None of the values below was calculated or measured; each is a machine-learned estimate of what the named method would yield. Some random noise has been added.

For reference, the ML-estimated HSE binding energy (positive if they attract) (between neutral defects) for the (Al<sub>Ge</sub>–Cr<sub>Ge</sub>) defect complex in zinc-blende Si<sub>0.5</sub>Ge<sub>0.5</sub> (ordered alloy) is 0.2 eV.
[ML-estimated HSE] The pair binding energy (> 0 is attractive) for neutral defects for the complex formed by a hydrogen-on-germanium substitution and a palladium interstitial defect (H_Ge–Pdᵢ) in zinc blende SiGe (chemically ordered alloy) is 3.0 eV.
Note on an overlayer of V(110) on bixbyite-structured Y₂O₃(110) with 1.3e15 atoms/cm² of N at the buried interface (remark: not checked against measurements): relaxed film-substrate work of separation with ML-estimated r²SCAN is 1.3 J/m^2.
Going by ML-estimated r²SCAN, the interfacial segregation energy (energy at the preferred interface site, taking the semiconductor interior as zero) for an interstitial Ni atom at the interface of PtAl₂ on Si(110) (remark: an idealized interface) should be -0.88 eV.
Based on ML-estimated r²SCAN, the segregation energy for substitutional Sb sitting between the CuS₂ film and the Si(110) surface (remark: an idealized interface) is estimated at -0.6 eV.
We report the ML-estimated HSE cumulative binding energy for the dopant-decorated vacancy Zn3BV in Ge (remark: all defects neutral) as 3.0 eV.
The relaxed work of separation (cost per unit area of detaching the film, with the impurity on the more favourable face) obtained with ML-estimated r²SCAN for an interface holding Ti impurities at 8.4e14 cm⁻² between In(101) and rock salt-structured SrO(001) (remark: not checked against measurements) is 1.2 J/m^2.
We report the ML-estimated r2SCAN+rVV10 film-substrate work of separation (including relaxation, with the impurity remaining on the surface where it is more stable) for the Ag(111)/SiO₂(001) (α-cristobalite type) stack with O at an areal density of 13.2 nm^-2 between the layers (remark: this method failed a lab check: a work of adhesion's change between two substrates) as 2.3 J/m^2.
Within ML-estimated r²SCAN, the relaxed film-substrate work of separation for the Ag(111)/α-MoB-structured WB(112) stack with 1/4 ML of Ti between the layers (remark: not checked against measurements) comes to 2.11 J/m^2.
